Rough figures, taken from calculations and perturbed at random

formula; space group; system; functional; result
wurtzite GaN; -; complex of one Li atom in place of a host Ga atom and Mg occupying one Ga site at nearest-neighbour separation; approximate HSE06; binding energy of the pair in charge state -1 0.02 eV
4H-SiC; P63mc; Al on Si's site next to interstitial H; approximate HSE06; binding energy (positive if they attract) (between neutral defects) 3.61 eV
α-Al2O3; -; complex of a Cl atom occupying an O site and substitutional Zn on the Al sublattice; approximate HSE06; neutral binding energy 7.76 eV
baddeleyite-type HfO2; -; Zr on Hf's site next to interstitial Cu; approximate HSE06; binding energy of the pair in charge state -1 -0.08 eV
diamond cubic Si; -; Au_Si-Li_i complex; approximate HSE06; (0/-1) level measured from the valence band maximum 0.74 eV